XeIF₇(001) (I4/m)/GaN(110) (F4̄3m)
functional: ML-r2SCAN+rVV10 with HSE06 band edges
valence offset (film less substrate): -3.0 eV

R-3c Al2O3(01-12) on R-3m CaUO4(01-12)
functional: ML-r2SCAN+rVV10 with HSE06 band edges
valence offset (film less substrate): 0.0 eV

P-3m1 CaMg2Sb2(0001) on Pca21 HfO2(110), fit 2
functional: ML-r2SCAN+rVV10 with HSE06 band edges
valence offset (film less substrate): 4.3 eV

KLuS₂(0001) (R3̄m)/CdS(110) (F4̄3m)
functional: ML-r2SCAN+rVV10 with HSE06 band edges
valence offset (film less substrate): 2.2 eV

AcOBr(001) (P4/nmm)/MgO(100) (Fm3̄m)
functional: ML-r2SCAN+rVV10 with HSE06 band edges
valence offset (film less substrate): -1.5 eV

CrN(100) (Fm3̄m)/Ag₂SeO₄(011) (Fddd)
functional: ML-r2SCAN+rVV10 with HSE06 band edges
valence offset (film less substrate): 1.2 eV

NaYS₂(0001) (R3̄m)/RbHoO₂(101̄1) (R3̄m)
functional: ML-r2SCAN+rVV10 with HSE06 band edges
remark: 4f levels left out
valence offset (film less substrate): 1.0 eV

AlF₃(112̄0) (R3̄c)/V₂MoO₈(010) (Cmm2)
functional: ML-r2SCAN+rVV10 with HSE06 band edges
valence offset (film less substrate): -3.6 eV

In₄Se₃(010) (Pnnm)/PbZrO₃(100) (Pbam)
functional: ML-r2SCAN+rVV10 with HSE06 band edges
valence offset (film less substrate): 1.6 eV

HfPdSn(110) (F4̄3m)/Ba₃In₂O₆(001) (I4/mmm)
functional: ML-r2SCAN+rVV10 with HSE06 band edges
valence offset (film less substrate): 2.1 eV

Pmc21 ScAlN2(110) [wurtzite (10-10)] on Pm-3m BaSnO3(100)
functional: ML-r2SCAN+rVV10 with HSE06 band edges
valence offset (film less substrate): 1.7 eV

InGaSb₂(100) (P4̄m2) [zincblende (110)]/KI(100) (Fm3̄m)
functional: ML-r2SCAN+rVV10 with HSE06 band edges
valence offset (film less substrate): 2.2 eV

GaP(100) (F4̄3m)/TiO₂(100) (P4₂/nmc)
functional: ML-r2SCAN+rVV10 with HSE06 band edges
valence offset (film less substrate): 3.0 eV

CaIn₂P₂(0001) (P6₃/mmc)/InSb(111)A (F4̄3m)
functional: ML-r2SCAN+rVV10 with HSE06 band edges
valence offset (film less substrate): 0.1 eV

CoO(100) (Fm3̄m)/Bi₂TeO₆(010) (Cmce)
functional: ML-r2SCAN+rVV10 with HSE06 band edges
valence offset (film less substrate): 1.3 eV

RbTbS₂(101̄4) (R3̄m)/InN(112̄0) (P6₃mc)
functional: ML-r2SCAN+rVV10 with HSE06 band edges
remark: 4f levels left out
valence offset (film less substrate): -0.3 eV

Ba₂PbO₄(001) (I4/mmm)/Ba₂CaWO₆(001) (I4/m)
functional: ML-r2SCAN+rVV10 with HSE06 band edges
valence offset (film less substrate): 0.3 eV

CaNb₂O₆(110) (Pbcn)/Y₂MoO₆(100) (C2/c)
functional: ML-r2SCAN+rVV10 with HSE06 band edges
valence offset (film less substrate): -0.9 eV

Fd-3m ZnGa2O4(110) on P63/mmc MoTe2(0001)
functional: ML-r2SCAN+rVV10 with HSE06 band edges
valence offset (film less substrate): -3.0 eV

RuGa₂(001) (Fddd)/AlF₃(0001) (R3̄c), fit 2
functional: ML-r2SCAN+rVV10 with HSE06 band edges
valence offset (film less substrate): 6.7 eV

Cmcm CaSO4(100) on P-3m1 Sm2O2Se(01-11)
functional: ML-r2SCAN+rVV10 with HSE06 band edges
remark: 4f levels left out
valence offset (film less substrate): -3.5 eV

AlSb(110) (F4̄3m)/NdRhO₃(100) (Pnma)
functional: ML-r2SCAN+rVV10 with HSE06 band edges
remark: 4f levels left out
valence offset (film less substrate): 1.0 eV

I4/mmm Ba3In2O6(001) on R3m MoS2(0001)
functional: ML-r2SCAN+rVV10 with HSE06 band edges
valence offset (film less substrate): 0.1 eV

PbSe(110) (Fm3̄m)/SrCN₂(112̄0) (R3̄m)
functional: ML-r2SCAN+rVV10 with HSE06 band edges
valence offset (film less substrate): 1.4 eV